Rough figures, taken from calculations and perturbed at random

β-Ga2O3 [C2/m], C on O's site next to Zr on Ga's site by approximate hybrid DFT (HSE06) => E_b (energy released on pairing) for C_O^0 + Zr_Ga^+ ⇌ (C_O-Zr_Ga)^+ -0.32 eV
alpha-Al2O3 [R-3c], N on O's site next to a vacancy of Al by approximate hybrid DFT (HSE06) (remark: N_O–v_Al(-4) may not be converged; N_O–v_Al can rearrange into a lower defect; v_Al can rearrange into a lower defect) => E_b (energy released on pairing) for n-type limit, E_F = E_c -1.35 eV
alpha-quartz SiO2 [P3221], N on O's site next to interstitial Na by approximate hybrid DFT (HSE06) => E_b (energy released on pairing) for p-type limit, E_F = E_v -1.39 eV
ordered Hf0.5Zr0.5O2 [Pc], Ga_Hf–Ti_Hf, ordered alloy structure by approximate hybrid DFT (HSE06) (remark: the host may rearrange around Ga_Hf–Ti_Hf(+1); the host may rearrange around Ga_Hf(+1)) => E_b (energy released on pairing) for Ga_Hf^+ + Ti_Hf^0 ⇌ (Ga_Hf-Ti_Hf)^+ 0.54 eV
cubic Y2O3 [Ia-3], Zr on Y's site next to a vacancy of Y by approximate hybrid DFT (HSE06) => E_b (energy released on pairing) for neutral defects 3.68 eV
monoclinic HfO2 [P21/c], Lu_Hf–S_O by approximate hybrid DFT (HSE06) (remark: Lu_Hf–S_O(+7) may not be converged; S_O(+8) may not be converged; a level of Lu_Hf–S_O may be missing) => E_b (energy released on pairing) for Lu_Hf^- + S_O^8+ ⇌ (Lu_Hf-S_O)^7+ 2.37 eV
indium gallium zinc oxide InGaZnO4 [P2/m], F_i–H_i, ordered alloy structure by approximate hybrid DFT (HSE06) (remark: F_i–H_i(+2) is lower with its parts further apart; the host may rearrange around F_i–H_i(+2); F_i(+1) can rearrange into a lower defect; F_i can rearrange into a lower defect) => E_b (energy released on pairing) for F_i^+ + H_i^+ ⇌ (F_i-H_i)^2+ 0.1 eV
zinc-blende GaSb, V_Ga–V_Sb by approximate hybrid DFT (HSE06) (remark: v_Sb can rearrange into a lower defect) => E_b (energy released on pairing) for V_Ga^- + V_Sb^+ ⇌ (V_Ga-V_Sb)^0 1.72 eV
w-AlN, Ca_Al–Zn_Al by approximate hybrid DFT (HSE06) => E_b (energy released on pairing) for Ca_Al^+ + Zn_Al^0 ⇌ (Ca_Al-Zn_Al)^+ 0.35 eV
wurtzite GaN [P63mc], Li on Ga's site next to interstitial F by approximate hybrid DFT (HSE06) (remark: Li_Ga–F_i(0) can rearrange into a lower defect; Li_Ga–F_i can rearrange into a lower defect; F_i can rearrange into a lower defect) => E_b (energy released on pairing) for neutral defects 2.11 eV
zinc-blende CdTe, As_Te–V_Cd by approximate hybrid DFT (HSE06) (remark: the host may rearrange around As_Te–v_Cd(-1); As_Te–v_Cd can rearrange into a lower defect) => E_b (energy released on pairing) for As_Te^- + V_Cd^0 ⇌ (As_Te-V_Cd)^- 0.13 eV
baddeleyite (O2Zr), Cl_O–N_O by approximate hybrid DFT (HSE06) => E_b (energy released on pairing) for Cl_O^0 + N_O^- ⇌ (Cl_O-N_O)^- 0.18 eV
c-Si, N_Si–F_i by approximate hybrid DFT (HSE06) => E_b (energy released on pairing) for neutral defects 2.34 eV
4H-SiC [P63mc], interstitial O next to interstitial O by approximate hybrid DFT (HSE06) => E_b (energy released on pairing) for neutral defects 0.97 eV
h-BN, Mg_B–H_i by approximate hybrid DFT (HSE06) => E_b (energy released on pairing) for p-type limit, E_F = E_v 1.54 eV
N2OSi2 [Cmc21], O_N–V_Si by approximate hybrid DFT (HSE06) (remark: O_N–v_Si can rearrange into a lower defect; v_Si can rearrange into a lower defect) => E_b (energy released on pairing) for O_N^+ + V_Si^- ⇌ (O_N-V_Si)^0 2.89 eV
bixbyite In2O3 [Ia-3], Zn on In's site next to interstitial F by approximate hybrid DFT (HSE06) (remark: Zn_In–F_i(+1) can rearrange into a lower defect; Zn_In–F_i can rearrange into a lower defect; the host may rearrange around Zn_In(+1); F_i can rearrange into a lower defect) => E_b (energy released on pairing) for Zn_In^+ + F_i^0 ⇌ (Zn_In-F_i)^+ 0.8 eV
2H-S2W [P63/mmc], O_S–O_S by approximate hybrid DFT (HSE06) => E_b (energy released on pairing) for neutral defects 0.44 eV
ZB AsGa, Ga_As–Ga_As by approximate hybrid DFT (HSE06) => E_b (energy released on pairing) for Ga_As^0 + Ga_As^0 ⇌ (Ga_As-Ga_As)^0 1.04 eV
hafnon (HfO4Si), V_Si–H_i by approximate hybrid DFT (HSE06) (remark: the host may rearrange around v_Si–H_i(+1); v_Si(0) can rearrange into a lower defect; v_Si can rearrange into a lower defect) => E_b (energy released on pairing) for V_Si^0 + H_i^+ ⇌ (V_Si-H_i)^+ 2.46 eV
zinc-blende InP, Cd_In–V_In by approximate hybrid DFT (HSE06) (remark: Cd_In–v_In can rearrange into a lower defect; v_In can rearrange into a lower defect) => E_b (energy released on pairing) for n-type limit, E_F = E_c -0.81 eV
diamond-cubic Ge, Si_Ge–H_i by approximate hybrid DFT (HSE06) => E_b (energy released on pairing) for Si_Ge^0 + H_i^+ ⇌ (Si_Ge-H_i)^+ 0.24 eV
zinc-blende AlAs, Si_Al–V_As by approximate hybrid DFT (HSE06) (remark: Si_Al–v_As can rearrange into a lower defect) => E_b (energy released on pairing) for Si_Al^+ + V_As^- ⇌ (Si_Al-V_As)^0 0.39 eV
wurtzite ZnO [P63mc], Cl on O's site next to Sn on Zn's site by approximate hybrid DFT (HSE06) => E_b (energy released on pairing) for Cl_O^+ + Sn_Zn^+ + e⁻ ⇌ (Cl_O-Sn_Zn)^+ -0.56 eV